Estimates for ideal, clean interfaces

When rhombohedral KPrTe2 (10-14)/cubic NaF (100) is calculated with ML-estimated r2SCAN+rVV10, the work of separation is 0.33 J/m².
When tetragonal Hf2Ge (211)/hexagonal MoTe2 (0001) is calculated with ML-estimated r2SCAN+rVV10 (remark: this method failed a lab check: work of separation), the work of separation is 0.84 J/m².